Compound & Theory & Interface energy [J m-2] \\
\hline
AlP(001) covered by Ni₃Sn₄ & ML-r2SCAN & 1.07 \\